About these data: all values are estimated by a machine-learned model of the named method and are neither calculated nor measured. Some random noise has been added.

With exchange and correlation described by estimated HSE06, the neutral-pair binding energy (positive when the pair is more stable than its separate neutral parts) for a single Mn atom replacing Ge in the first coordination shell of Sr on a host lattice site in Ge (Fd-3m) is 1.8 eV.
Going by estimated r2SCAN, the work of adhesion (energy per area to part the interface into relaxed surfaces, leaving the impurity where the energy is lower) for an overlayer of TiN(001) on anti-CdI2-type Ta2C(01-12) with Cl impurities at 4.4e14 cm⁻² at the buried interface (remark: not checked against measurements) should be about 0.22 J/m².
We consider the Nb(110)/Ti-ended Mn5Si3-type Ti5Si3(0001) boundary decorated with S at 13.9 atoms per nm² (remark: not checked against measurements), for which the estimated r2SCAN work of separation after relaxation is 2.8 J/m².
The estimated HSE06 data give the pair dissociation energy (energy needed to split the neutral pair into isolated neutral defects) for one Au atom in an interstitial position directly beside Te occupying one O site in quartz-type GeO2 as -0.3 eV.
Checked the estimated r2SCAN segregation energy (negative when the best interface site is more stable than a site inside the semiconductor) for a substitutional S atom at the interface that Si(111) forms with Zn (remark: an idealized interface) and got about -2.4 eV.
The entry for interstitial vanadium in the first coordination shell of an extra Li atom between lattice sites in Ga2O3 (C2/m) records the estimated HSE06 binding energy (separated minus paired, all defects neutral) as -0.02 eV.
Question: For Bi(0001)/B-ended aluminium diboride-type ZrB2(0001) with 7.1e14 atoms/cm² of O between film and substrate (remark: this method has passed no lab check, and failed one on pairs that react), what is the relaxed interfacial work of separation in estimated r2SCAN+rVV10? Answer: 0.58 J/m2.
Method: estimated r2SCAN+rVV10; property: interfacial work of separation; structure: W(110) deposited over S at 0.42 monolayer coverage on rock salt-type ZrN(001) (remark: this method has passed no lab check, and failed one on pairs that react); value: about 1.4 J/m².
Question: For an interstitial Nb atom at the interface of Ge(111) with an overlayer of NbO (relaxed from COD 1010410) (remark: an idealized interface), what is the solute segregation energy (energy with the dopant at its preferred interface site less that with it in the semiconductor) in estimated r2SCAN? Answer: about -4.13 eV.
Question: For the 1NN complex of N at an interstitial site with Si substituting for Ga in InGaAs2, what is the binding energy (neutral pair relative to its separate neutral parts, positive if bound) in estimated HSE06? Answer: 1.6 eV.
Modelling a single Cr atom replacing Al directly beside an interstitial Cl atom in wurtzite AlN with estimated HSE06, one finds that the association energy (energy released on pairing, with all species neutral) is 1.4 eV.
The estimated HSE06 data give the interstitial detachment energy (cost of moving the added interstitial far from the cluster, all species neutral) for the defect in Si (Fd-3m) made by adding an extra Pd atom between lattice sites to the BV cluster as 4.16 eV.
Density functional theory with estimated HSE06 puts the complex binding energy (sum of the two neutral formation energies minus that of the neutral pair) for a single Cu atom replacing Si immediately neighbouring a substitutional Ti atom in silicon at 1.44 eV.
Based on estimated r2SCAN, the segregation energy (final minus initial energy as the dopant leaves the semiconductor interior for the best interface site) for the VSi2/Ge(110) heterointerface hosting the W interstitial (remark: an idealized interface) is estimated at -3.92 eV.
Based on estimated r2SCAN, the relaxed separation work (lower of the values for leaving the impurity on the film or on the substrate) for the Os(0001)/Co2Si-type Ni2Si(210) junction incorporating N at 3/4 monolayer coverage (remark: not checked against measurements) is estimated at 1.9 J/m².
